Machine-learning estimates, not calculations

* cubic Pd3Sn(111) deposited on hexagonal TaS2(0001): surrogate r2SCAN+rVV10 work of separation 1.4 J/m^2